# Predictions of a model fitted to DFT for real and hypothetical materials

At the ML-r2SCAN meta-GGA level, LaGa3O3 (space group P-1) shows an absorption of a small sphere in water (400 to 700 nm) of 15.6 μm²/μm³.
According to ML-r2SCAN meta-GGA, rhombohedral Rb₂AlTe₃O₁₂ (space group R3̄m) has an absorption of a small sphere in water (400 to 700 nm) of 1.55 μm²/μm³.
According to ML-r2SCAN+rVV10, orthorhombic Y₆Ni₂As₃Se₇ (space group Immm) has an absorption of a small sphere in water (400 to 700 nm) of 11.1 μm²/μm³.
At the ML-r2SCAN meta-GGA level, tetragonal CaNbGa (space group P4/nmm) shows an absorption of a small sphere in water (400 to 700 nm) of 16.4 μm²/μm³.
According to ML-r2SCAN meta-GGA, rhombohedral La₈ZnMo₂Ru₂Rh₁₄ (space group R3m) has an absorption of a small sphere in water (400 to 700 nm) of 11.5 μm²/μm³.
At the ML-r2SCAN meta-GGA level, orthorhombic SrLaZn₄ (space group Immm) shows an absorption of a small sphere in water (400 to 700 nm) of 34.4 μm²/μm³.
At the ML-r2SCAN meta-GGA level, Na3CaBiPdAu2 (space group Pmmm) shows an absorption of a small sphere in water (400 to 700 nm) of 22.3 μm²/μm³.
According to ML-r2SCAN meta-GGA, Ba3Ga2Si3 (space group Cmcm) has an absorption of a small sphere in water (400 to 700 nm) of 12.2 μm²/μm³.
According to ML-r2SCAN meta-GGA, cubic HfZrNiRh (space group F4̄3m) has an absorption of a small sphere in water (400 to 700 nm) of 18.7 μm²/μm³.
At the ML-r2SCAN meta-GGA level, La6Ti2Ag3Sn10Pd13 (space group Cmcm) shows an absorption of a small sphere in water (400 to 700 nm) of 18.2 μm²/μm³.
At the ML-r2SCAN meta-GGA level, orthorhombic Y₃MgAu₃Al₂ (space group Amm2) shows an absorption of a small sphere in water (400 to 700 nm) of 18.4 μm²/μm³.
At the ML-r2SCAN meta-GGA level, rhombohedral Zn₁₃In₃Ga₃Pd₁₃ (space group R3m) shows an absorption of a small sphere in water (400 to 700 nm) of 24.1 μm²/μm³.
At the ML-r2SCAN meta-GGA level, Sc4PdAgNi2 (space group R-3m) shows an absorption of a small sphere in water (400 to 700 nm) of 24.4 μm²/μm³.
According to ML-r2SCAN meta-GGA, orthorhombic In₆Rh₅Au (space group Immm) has an absorption of a small sphere in water (400 to 700 nm) of 20.2 μm²/μm³.
According to ML-r2SCAN meta-GGA, rhombohedral YAu₄P₂ (space group R3̄m) has an absorption of a small sphere in water (400 to 700 nm) of 14.6 μm²/μm³.
According to ML-r2SCAN meta-GGA, BaCuAl2Si (space group I4mm) has an absorption of a small sphere in water (400 to 700 nm) of 11.2 μm²/μm³.
At the ML-r2SCAN meta-GGA level, orthorhombic CuAg₅Zn₆ (space group Immm) shows an absorption of a small sphere in water (400 to 700 nm) of 22.2 μm²/μm³.
According to ML-r2SCAN meta-GGA, hexagonal La₅Cu₃As (space group P6₃/mcm) has an absorption of a small sphere in water (400 to 700 nm) of 22.6 μm²/μm³.
According to ML-r2SCAN meta-GGA, tetragonal Hf₉MnSiNi (space group I4/m) has an absorption of a small sphere in water (400 to 700 nm) of 14.4 μm²/μm³.
At the ML-r2SCAN meta-GGA level, tetragonal Y₃AuNi₁₂ (space group P4/mmm) shows an absorption of a small sphere in water (400 to 700 nm) of 14.5 μm²/μm³.
According to ML-r2SCAN meta-GGA, Sr2CuAu3Ge4 (space group P-4m2) has an absorption of a small sphere in water (400 to 700 nm) of 24.1 μm²/μm³.
At the ML-r2SCAN meta-GGA level, Sc5MnSe5 (space group C2/m) shows an absorption of a small sphere in water (400 to 700 nm) of 13.4 μm²/μm³.
At the ML-r2SCAN meta-GGA level, orthorhombic La₄PdSi₃ (space group Pmm2) shows an absorption of a small sphere in water (400 to 700 nm) of 16.5 μm²/μm³.
At the ML-r2SCAN meta-GGA level, monoclinic Ca₂Co₂Sn₆Ge₉Pt (space group C2/m) shows an absorption of a small sphere in water (400 to 700 nm) of 9.2 μm²/μm³.